These notes report only estimates from a machine-learned model of what the named methods would give, not calculations or measurements. Some random noise has been added.

In this work, the best-site segregation energy (interface minus semiconductor interior) for the Cl interstitial at the buried interface of Hf3Si2-covered Si(111) (remark: an idealized interface) at the ML-predicted r2SCAN level is -2.57 eV.
We consider an extra Ag atom between lattice sites held at a vacant site bordered by four Bi in substitutional positions in germanium, for which the ML-predicted HSE06 interstitial trapping energy (energy before capture minus energy after, neutral charge states throughout) is 0.6 eV.
The ML-predicted r2SCAN functional places the work of separation (relaxed separated slabs minus the joined interface, per unit area, with the impurity on its preferred side) for the Cu(001)/aluminium diboride-type MgB2(10-11) junction incorporating 8.7e14 atoms/cm² of B (remark: not checked against measurements) at 2.5 J/m2.
If ML-predicted r2SCAN is used for Ni(111) bonded to rock salt-type VN(110) with C at 8.4 atoms per nm² in between (remark: not checked against measurements), the resulting separation energy per unit area (after relaxation, impurity kept on the side that minimizes the energy) is about 3.4 J/m².
